ML-DFT (r2SCAN) gives AuAl2 (I4/mcm) a resistivity–mean free path product along the worst axis of 11.7 ×10⁻¹⁶ Ω m².